Q: What does ML-DFT-r2SCAN give for Ca4La3In (space group P4/mmm, tetragonal)?
A: The total solar absorptance of an opaque surface is 36 %.